A fitted model's guesses for possibly hypothetical materials (not calculations)

CsSb(NO3)F3 (Pbca) / ML-r²SCAN / predicted band gap including spin-orbit coupling: 3.79 eV
trigonal GeMoNi2O14Re2 (No. 163) / ML-r2SCAN+U+rVV10 / predicted band gap including spin-orbit coupling: 2.94 eV
Rb2SbH (Cmcm) / ML-HSE / predicted band gap including spin-orbit coupling: 1.50 eV
rhombohedral Bi6O12Se (No. 148) / ML-HSE / predicted band gap including spin-orbit coupling: 2.74 eV
Sr4Ca5Mg2 (P2/m) / ML-r²SCAN / predicted band gap including spin-orbit coupling: 0.01 eV
orthorhombic copper magnesium plutonium oxide (CuMgPu2O8) (No. 65) / ML-r2SCAN+U / predicted band gap including spin-orbit coupling: 0.57 eV
orthorhombic intermetallic La2Au2Ga3 (No. 63) / ML-r²SCAN / predicted band gap including spin-orbit coupling: 0.00 eV
monoclinic cesium manganese tungsten oxide (Cs2MnW3O12) (No. 15) / ML-r2SCAN+U / predicted band gap including spin-orbit coupling: 1.75 eV